Approximate values from a learned model for real and hypothetical materials (not calculations)

According to ML-r2SCAN+rVV10, fcc Pt (111)/cubic LaSe (100), lattice match 2 (remark: this method failed a lab check) has an ideal work of separation of 3.03 J/m^2.
At the ML-r2SCAN+rVV10 level, cubic ZnGa2O4 (100)/rock-salt CdO (100), lattice match 2 (remark: this method failed a lab check) shows an ideal work of separation of 1.45 J/m^2.
At the ML-r2SCAN+rVV10 level, tetragonal HfO2 (001)/tetragonal BiOF (001) (remark: this method failed a lab check) shows an ideal work of separation of 1.08 J/m^2.
According to ML-r2SCAN+rVV10, tetragonal BaCu2O2 (001)/tetragonal AlGaAs2 (100) [zincblende (110)] (remark: this method failed a lab check) has an ideal work of separation of 1.07 J/m^2.
According to ML-r2SCAN+rVV10, P42/nmc Nb4O5(201) on F-43m ZnSe(100), fit 2 (remark: this method failed a lab check) has an ideal work of separation of 1.23 J/m^2.
At the ML-r2SCAN+rVV10 level, tetragonal TiAl3 (112)/orthorhombic ThSe2 (100) (remark: this method failed a lab check) shows an ideal work of separation of 1.18 J/m^2.
According to ML-r2SCAN+rVV10, orthorhombic Cu2SnTe3 (010)/rhombohedral Al2O3 (01-12) (remark: this method failed a lab check) has an ideal work of separation of 0.36 J/m^2.
At the ML-r2SCAN+rVV10 level, P63/mmc Hf(0001) on Pmna PdP2O6(010) (remark: this method failed a lab check) shows an ideal work of separation of 2.97 J/m^2.
According to ML-r2SCAN+rVV10, Heusler Co2FeGa (111)/trigonal CaZn2P2 (0001), lattice match 2 (remark: this method failed a lab check) has an ideal work of separation of 2.74 J/m^2.
According to ML-r2SCAN+rVV10, perovskite CaSnO3 (010)/tetragonal SnO2 (100) (remark: this method failed a lab check) has an ideal work of separation of 1.87 J/m^2.
At the ML-r2SCAN+rVV10 level, bcc V (100)/tetragonal GeO2 (110) (remark: this method failed a lab check) shows an ideal work of separation of 3.19 J/m^2.
According to ML-r2SCAN+rVV10, cubic YIr2 (100)/monoclinic ScAl3N4 (010) [wurtzite (11-20)] (remark: this method failed a lab check) has an ideal work of separation of 2.43 J/m^2.
According to ML-r2SCAN+rVV10, P212121 ZnO2H2(010) on P63/mmc Co(0001) (remark: this method failed a lab check) has an ideal work of separation of 1.74 J/m^2.
According to ML-r2SCAN+rVV10, P-4m2 AlGaAs2(001) [zincblende (100)] on R-3m Al4C3(0001) (remark: this method failed a lab check) has an ideal work of separation of 0.81 J/m^2.
At the ML-r2SCAN+rVV10 level, tetragonal AgTcO4 (001)/C15 ZrW2 (111) (remark: this method failed a lab check) shows an ideal work of separation of 4.88 J/m^2.
At the ML-r2SCAN+rVV10 level, MAX-phase Zr2InN (0001)/zircon-type HfSiO4 (100), lattice match 2 (remark: this method failed a lab check) shows an ideal work of separation of 1.93 J/m^2.
According to ML-r2SCAN+rVV10, monoclinic Mg3P2O8 (011)/413 MAX phase AlTi4N3 (0001) (remark: this method failed a lab check) has an ideal work of separation of 1.74 J/m^2.
According to ML-r2SCAN+rVV10, orthorhombic Sb2S3 (101)/antifluorite K2S (110) (remark: this method failed a lab check) has an ideal work of separation of 0.52 J/m^2.
According to ML-r2SCAN+rVV10, Pmc21 AlGaN2(100) [wurtzite (11-20)] on P42/mnm SnO2(100) (remark: this method failed a lab check) has an ideal work of separation of 2.31 J/m^2.
According to ML-r2SCAN+rVV10, tetragonal Nb4O5 (100)/cubic TiC (100) (remark: this method failed a lab check) has an ideal work of separation of 3.26 J/m^2.
At the ML-r2SCAN+rVV10 level, ZrSi2-type HfGe2 (021)/tetragonal K2MgH4 (001) (remark: this method failed a lab check) shows an ideal work of separation of 0.34 J/m^2.
According to ML-r2SCAN+rVV10, cubic TiPtGe (110)/hexagonal CuAlO2 (10-10) (remark: this method failed a lab check) has an ideal work of separation of 1.51 J/m^2.
At the ML-r2SCAN+rVV10 level, Pm-3m HoRh(110) on Cmc21 Al4CO4(110) (remark: this method failed a lab check) shows an ideal work of separation of 1.73 J/m^2.
According to ML-r2SCAN+rVV10, rock-salt NdS (100)/zircon-type NbBO4 (110) (remark: this method failed a lab check) has an ideal work of separation of 1.46 J/m^2.